Q: What does ML-r2SCAN+rVV10 with HSE06 band edges give for tin disulfide (0001)/silver bromide (100)?
A: The valence-band offset (SnS$_2$ minus AgBr) is -1.6 eV.

Q: What does ML-DFT (r2SCAN) give for the (100) face of monoclinic Al2 Ge1 N4 Zn1 [Cc, monoclinic]?
A: The hydrogen adsorption energy calculated with the r²SCAN functional is -1.3 eV.

Q: What does ML-r2SCAN+rVV10 give for monolayer arsenene on Bi(01-12)?
A: The unrelaxed work of separation W$_{sep}$ is 0.3 J/m^2.

Q: What does ML-DFT (r2SCAN) give for the (102) face of tetragonal Ac1 Al1 Ca1 O6 Ti1 [P4/nmm, tetragonal]?
A: The VBM depth below vacuum is 6.1 eV.

Task: estimate the ML-r2SCAN+rVV10 result for Cmc21 Bi2GeO5(100) on P63/mmc Sm(0001) (remark: this method failed a lab check).
Answer: separation work 4.1 J/m^2

Q: What does ML-DFT (r2SCAN) give for orthorhombic Ag2 As1 S4 Tl1 [I222, orthorhombic]?
A: The static k value is 17.

Q: What does ML-r2SCAN+rVV10 give for 29.9Ta$_2$O$_5$·41.6SiO$_2$·28.6HfO$_2$ glass (remark: a learned potential made the glass)?
A: The Young's modulus of elasticity is 84 GPa.

Task: estimate the ML-DFT (r2SCAN) result for a neutral silicon monovacancy in orthorhombic Nd2 O4 Se1 Si1 [Pbcm, orthorhombic] (Si-rich).
Answer: defect formation energy 9.0 eV

Task: estimate the ML-DFT (r2SCAN) result for triclinic As4 Bi2 Mg3 S9 Se3 [P1, triclinic] (at 300 K).
Answer: isotopically pure lattice thermal conductivity 1.2 W/(m·K)

Q: What does ML-r2SCAN+U give for ureyite (NaCrSi$_2$O$_6$)?
A: The bulk modulus B is 130 GPa.

Q: What does ML-DFT (r2SCAN) give for Al$_{0.95}$Mg$_{0.05}$O$_{1.264}$N$_{0.14}$ glass (remark: a learned potential made the glass)?
A: The estimated E$_g$ including tail states is 3.4 eV.

Q: What does ML-DFT (r2SCAN) give for the TiFe$_2$/zinc oxide (0001) interface?
A: The interfacial energy per unit area (γ$_{int}$) is -1.4 J/m^2.

Q: What does ML-r2SCAN+rVV10 give for triclinic Ge22 H28 I4 N4 O2 Pt1 S2 [P$\bar{1}$, triclinic]?
A: The electron band mass is 1.4 m₀.

Task: estimate the ML-DFT (r2SCAN) result for Al3GaMo23Rh6 [P4/nmm].
Answer: bulk modulus B 250 GPa

Task: estimate the ML-r2SCAN with HSE06 band edges result for the ScPt/β-Ga$_2$O$_3$(010) interface (remark: this method failed a lab check).
Answer: n-type Schottky barrier 0.1 eV

Task: estimate the ML-hybrid DFT (HSE06) result for monoclinic Cr2 Mo7 Ni3 O23 [C2/m, monoclinic].
Answer: estimated bandgap 1.4 eV

Q: What does ML-hybrid DFT (HSE06) give for 78SiO$_2$·12.8Al$_2$O$_3$·9.1Ta$_2$O$_5$ glass (remark: a learned potential made the glass)?
A: The estimated E$_g$ including tail states is 5.1 eV.

Task: estimate the ML-DFT (r2SCAN) result for a neutral copper monovacancy in rhombohedral Cu8 Ga1 Mn1 Sr2 V4 [R32, rhombohedral] (Cu-rich).
Answer: defect formation energy 1.0 eV

Task: estimate the ML-r2SCAN+rVV10 result for 81.1TiO$_2$·13.7ZnO·4.2Ta$_2$O$_5$·1.1Al$_2$O$_3$ glass (remark: a learned potential made the glass).
Answer: mass density ρ$_m$ 4.6 g/cm3

Q: What does ML-r2SCAN+U give for Np2Fe2ReGeO12 [P-1]?
A: The electron band mass is 5 m₀.

Q: What does an ML model of a dielectric-dependent hybrid with spin–orbit coupling give for β-Al0.75In0.25GaO3/β-Al1.5Ga0.5O3 on β-Al0.75Ga1.25O3(001) (remark: this method failed a lab check)?
A: The valence-band offset (β-Al$_{0.75}$In$_{0.25}$GaO$_3$ minus β-Al$_{1.5}$Ga$_{0.5}$O$_3$) is 0.3 eV.

Q: What does ML-r2SCAN+rVV10 with HSE06 band edges give for a tin(100) coating on calcium molybdate (001) (scheelite structure)?
A: The n-type Schottky barrier is 0.6 eV.

Q: What does ML-hybrid DFT (HSE06) give for rhombohedral Li1 Lu2 O4 Rb1 [R3m, rhombohedral] (remark: without LO-TO splitting)?
A: The ω$_{max}$(Γ) is 646 cm^-1.

Q: What does ML-r2SCAN+U give for a neutral oxygen monovacancy in monoclinic In2 O8 Sc3 [C2/m, monoclinic] (O-rich)?
A: The defect formation energy is -0.3 eV.

Q: What does ML-r2SCAN+rVV10 with HSE06 band edges give for MgSe$_2$(110)/arsenic telluride (100)?
A: The valence-band offset (MgSe$_2$ minus As$_2$Te$_3$) is -0.6 eV.

Task: estimate the ML-DFT (r2SCAN) result for the interchange of one Ga atom and one Cu atom in hexagonal Cu1 Ga1 Ti1 [P$\bar{6}$2c, hexagonal] (charge: 0).
Answer: formation energy of a pair of neighbouring anti-site defects 0.7 eV

Task: estimate the ML-DFT (r2SCAN) result for Hf$_{0.45}$Zr$_{0.28}$Al$_{0.22}$Si$_{0.05}$O$_{1.351}$N$_{0.359}$ glass (remark: a learned potential made the glass).
Answer: low-frequency dielectric constant 20

Task: estimate the ML-r2SCAN+rVV10 result for Cu(001) on PdCoO2(01−12) (delafossite structure) (remark: this method failed a lab check).
Answer: ideal work of separation (W$_{sep}$) 2.2 J/m^2

Q: What does ML-HSE06 with spin–orbit coupling give for the In$_{0.125}$Ga$_{0.875}$As$_{0.8125}$P$_{0.1875}$/magnesium selenide heterojunction, pseudomorphic on InP(110) (remark: this method failed a lab check)?
A: The conduction-band offset (MgSe minus In$_{0.125}$Ga$_{0.875}$As$_{0.8125}$P$_{0.1875}$) is 1.0 eV.

Q: What does ML-r2SCAN+rVV10 give for 74ZnO·26PbO glass (remark: a learned potential made the glass)?
A: The formation energy is -1.5 eV per atom.

Task: estimate the ML-r2SCAN with HSE06 band edges result for nickel substituting for bismuth in orthorhombic Bi1 Br1 O2 Sr1 [Cmcm, orthorhombic] (remark: further charges may be stable).
Answer: transition level ε(0/+) measured from the VBM 0.5 eV

Task: estimate the ML-r2SCAN+rVV10 result for tetragonal Cs1 F5 Pb2 [I4/mmm, tetragonal].
Answer: electron band mass 0.6 m₀